Estimates for ideal, clean interfaces

Q: What does ML-predicted r2SCAN+rVV10 give for tetragonal Nb4O5 (100) deposited on chalcopyrite AgAlTe2 (101) (remark: this method failed a lab check: work of separation)?
A: The ideal work of separation is 1.69 J m-2.

Q: What does ML-predicted r2SCAN+rVV10 give for P2/c ScTaO4(110) on I-42d CuGaS2(110)?
A: The ideal work of separation is 1.01 J m-2.

Task: estimate the ML-predicted r2SCAN+rVV10 result for TiSi2 (001) (Fddd) deposited on tetragonal VNi3 (112).
Answer: ideal work of separation 4.98 J m-2

Task: estimate the ML-predicted r2SCAN+rVV10 result for P4/mmm NbIr(101) on Fdd2 PdF4(110) (remark: this method failed a lab check: work of separation).
Answer: ideal work of separation 5.31 J m-2

Task: estimate the ML-predicted r2SCAN+rVV10 result for tetragonal AuI (001) deposited on cubic ZrO2 (111).
Answer: ideal work of separation 0.29 J m-2

Q: What does ML-predicted r2SCAN+rVV10 give for Hf (0001)/wurtzite-type AlN (11−20) (remark: this method failed its lab check)?
A: The ideal work of separation is 2.72 J m-2.

Q: What does ML-predicted r2SCAN+rVV10 give for Pm-3n V3Sb(100) on I4/mmm TaNi2(112)?
A: The ideal work of separation is 4.03 J m-2.

Task: estimate the ML-predicted r2SCAN+rVV10 result for hexagonal Nd (0001) deposited on cubic PrN (100) (remark: this method failed a lab check: work of separation).
Answer: ideal work of separation 1.52 J m-2

Q: What does ML-predicted r2SCAN+rVV10 give for hexagonal ScTe (10-11) deposited on orthorhombic ZrGe2 (010)?
A: The ideal work of separation is 1.99 J m-2.

Q: What does ML-predicted r2SCAN+rVV10 give for monoclinic Ta2Te3 (20-1) deposited on orthorhombic Pd3Te2 (110)?
A: The ideal work of separation is 0.56 J m-2.

Task: estimate the ML-predicted r2SCAN+rVV10 result for Al (111)/lithium niobate-type LiTaO3 (10−10) (remark: this method failed a lab check: a work of adhesion's change between two substrates).
Answer: ideal work of separation 1.13 J m-2

Task: estimate the ML-predicted r2SCAN+rVV10 result for F-43m CdTe(110) on Pnma BaH2(011).
Answer: ideal work of separation 0.96 J m-2

Task: estimate the ML-predicted r2SCAN+rVV10 result for Fm-3m Cu(100) on Pnma FeB(210).
Answer: ideal work of separation 2.95 J m-2

Task: estimate the ML-predicted r2SCAN+rVV10 result for fcc Ag (110) deposited on rhombohedral PdCoO2 (01-15).
Answer: ideal work of separation 1.94 J m-2

Task: estimate the ML-predicted r2SCAN+rVV10 result for hexagonal Ru (0001) deposited on hexagonal Sc5Si3 (0001).
Answer: ideal work of separation 3.9 J m-2

Q: What does ML-predicted r2SCAN+rVV10 give for chalcopyrite CaGeN2 (001) deposited on rhombohedral NaYS2 (10-14)?
A: The ideal work of separation is 1.46 J m-2.

Q: What does ML-predicted r2SCAN+rVV10 give for cubic TaN (100) deposited on tetragonal Ti5Se4 (110)?
A: The ideal work of separation is 1.24 J m-2.

Task: estimate the ML-predicted r2SCAN+rVV10 result for Im-3m Cr(111) on P63/mmc NiAs(10-11).
Answer: ideal work of separation 4.04 J m-2

Q: What does ML-predicted r2SCAN+rVV10 give for trigonal Ag2F (01-11) deposited on cubic TaN (100)?
A: The ideal work of separation is 2.3 J m-2.

Q: What does ML-predicted r2SCAN+rVV10 give for cubic TiC (100) deposited on tetragonal Sm2O2Te (101) (remark: this method failed a lab check: work of separation)?
A: The ideal work of separation is 0.93 J m-2.

Q: What does ML-predicted r2SCAN+rVV10 give for cubic PtAl (100) deposited on bcc Ta (110)?
A: The ideal work of separation is 3.99 J m-2.

Task: estimate the ML-predicted r2SCAN+rVV10 result for tetragonal ZrH2 (101) deposited on orthorhombic CaAg (001).
Answer: ideal work of separation 1.36 J m-2

Task: estimate the ML-predicted r2SCAN+rVV10 result for chalcopyrite-type CuPN2 (100) deposited on tetragonal BaTe3 (101).
Answer: ideal work of separation 1.24 J m-2

Task: estimate the ML-predicted r2SCAN+rVV10 result for Na(110) on TaN-ended TaN(10−11) (tungsten carbide structure) (remark: this method has passed no lab check, and failed one on pairs that react).
Answer: ideal work of separation 1.25 J m-2